Estimates from a network trained on simulations for possibly hypothetical materials

We ran ML-r2SCAN on Al32Si3AgMo8 (C2/m) and found that its intraband plasma frequency is 2.22 eV.
We ran ML-r2SCAN on intermetallic YTa4Pt2 (Cmmm) and found that its intraband plasma frequency is 4.09 eV.
We ran ML-r2SCAN on Pd2PtCu (P31m) and found that its intraband plasma frequency is 6.08 eV.
We ran ML-r2SCAN on As2Ba3SiTi3 (P-62m) and found that its intraband plasma frequency is 1.34 eV.